Surrogate-model predictions

I41/amd ZrSiO4(100) on F-43m TiPtGe(110) | ML-estimated r2SCAN+rVV10 | work of separation 1.88 J m⁻²
Pb(111)/PbWO₄(001) (scheelite type) interface | ML-estimated r2SCAN+rVV10 (remark: this method failed a lab check: a work of adhesion's change between two substrates) | work of separation 0.47 J m⁻²
film of tetragonal TiAl₃(101) on cubic Nb₃Ge(111) | ML-estimated r2SCAN+rVV10 | work of separation 3.92 J m⁻²
film of cubic ThN(100) on L21 Co₂MnAl(100) | ML-estimated r2SCAN+rVV10 | work of separation 2.92 J m⁻²
P4/mmm PdHg(110) on P63/mmc Li3P(0001) | ML-estimated r2SCAN+rVV10 (remark: this method failed a lab check: work of separation) | work of separation 0.92 J m⁻²
Ta(110)/Ta₃N₅(110) (pseudobrookite type) interface | ML-estimated r2SCAN+rVV10 (remark: this method failed its lab check) | work of separation 3.1 J m⁻²
film of cubic Si(100) on hexagonal MgTe(101̄0) | ML-estimated r2SCAN+rVV10 | work of separation 0.94 J m⁻²
film of cubic ZrB₁₂(111) on rhombohedral Bi(011̄5) | ML-estimated r2SCAN+rVV10 | work of separation 1.58 J m⁻²
film of rhombohedral NiS(022̄1) on cubic GaP(110) | ML-estimated r2SCAN+rVV10 (remark: this method failed a lab check: work of separation) | work of separation 1.03 J m⁻²
Fm-3m Co2FeAl(110) on Pm-3m Ti3AlC(100) | ML-estimated r2SCAN+rVV10 | work of separation 3.85 J m⁻²
film of AuCu3-type TmIn₃(110) on NiAs-type RhTe(101̄0) | ML-estimated r2SCAN+rVV10 | work of separation 1.68 J m⁻²
film of β-W(100) on CsCl-type TlCl(110) | ML-estimated r2SCAN+rVV10 (remark: this method failed a lab check: work of separation) | work of separation 1.32 J m⁻²